Formula & Symmetry & Case & Functional & Remark & Result \\
\hline
Ba$_{0.5}$Pb$_{0.5}$HfO$_3$/BiScO$_3$ heterojunction, (001) orientation, at the in-plane lattice constant of SrTiO$_3$ & - & - & an ML model of a dielectric-dependent hybrid+SOC & this method failed a lab check & conduction band offset of BiScO$_3$ with respect to Ba$_{0.5}$Pb$_{0.5}$HfO$_3$ 0.00 eV \\
CaSc$_2$Co$_9$ & #166 & - & ML-r2SCAN & - & heat of formation -0.10 eV atom⁻¹ \\
BiLaS$_3$ & #11 & - & ML-r²SCAN+rVV10 & without LO-TO splitting & maximum zone-center phonon frequency (no LO-TO splitting) 308 1/cm \\
CdBe$_4$Se$_5$ & #119 & - & ML-r²SCAN+rVV10 & without LO-TO splitting & maximum zone-center phonon frequency (no LO-TO splitting) 587 1/cm \\
Zr$_2$IrAl$_3$ (12$\bar{3}$2) surface & #166 & - & ML-r2SCAN & - & E$_{surf}$ 2.05 J/m2 \\
Ta$_2$CrPt$_9$ (101) surface & #123 & - & ML-r2SCAN & - & work function 4.89 eV \\
a-SiO$_2$-CaO-HfO$_2$ (molar ratio 62:22:16) & - & - & ML-r2SCAN & a learned potential made the glass & static dielectric constant 7.5 \\
IrSbTe & #198 & hydrogen in an interstitial position (H$_{\mathrm{i}}$) & ML-r²SCAN with HSE06 band edges & further charges may be stable & (0/+) donor level above the valence band 1.22 eV \\